Estimates for ideal, clean interfaces

1. Fm-3m RbCl(100) on P41212 TeO2(101): surrogate r2SCAN+rVV10 work of separation 0.4 J/m²
2. monoclinic BiVO$_{4}$(010) covered by cubic HfW$_{2}$(110): surrogate r2SCAN+rVV10 (remark: this method failed a lab check: work of separation) work of separation 2.61 J/m²